Cmcm ZrSi2(010) on P63mc CdSe(10-10) by ML-r2SCAN+rVV10 with HSE06 band edges (remark: this method failed a lab check) => barrier height ΦBn -0.08 eV
LiYGe2As2O11 [P-1] by ML-r2SCAN+U => electron effective mass m* 0.45 m0
LaAg3 [#59] by ML-r²SCAN => predicted VBM–CBM gap 0.00 eV
Y2CuAu [#38], (0 1 0) slab by ML-r²SCAN => workfunction 3.26 eV
Ti3CrN [#221], (1 0 0) slab by an ML model of the study of adsorption in HSE06+D4 (starting from r2SCAN's structures) => adsorption energy ΔE_H calculated with HSE06+D4 -1.18 eV
amorphous gallium-silicon-selenium (11 at.% Ga, 17 at.% Si and 72 at.% Se) by an ML model of a learned potential => dens. 3.69 g/cm³
Sr3GaHO4 [#62] by ML-r²SCAN => modulus of rigidity 46.8 GPa
VFe4CoSi2 [R3m] by ML-r²SCAN => bulk modulus K 219 GPa
Pb2PoS6 [#136] by ML-r²SCAN => modulus of rigidity 18.5 GPa
HfCoPtGa [I-4m2] by ML-r²SCAN => modulus of rigidity 61 GPa
Zn15Sn2IrRh12 [#65] by ML-r²SCAN => predicted VBM–CBM gap 0.00 eV
Cs2HgTiTe4 [#121] by ML-r2SCAN+rVV10 => predicted VBM–CBM gap 1.19 eV